Estimated by a model fitted to DFT

- zinc-blende ZnTe, C at a Te site next to a N interstitial: ML-HSE06 pair binding energy (C_Te(0) + N_i(+1) → C_Te–N_i(+1)) 1.7 eV
- InGaZnO4 (P2/m), Be_Zn-O_i complex, an ordered alloy: ML-estimated HSE06 E_B (neutral) 0.48 eV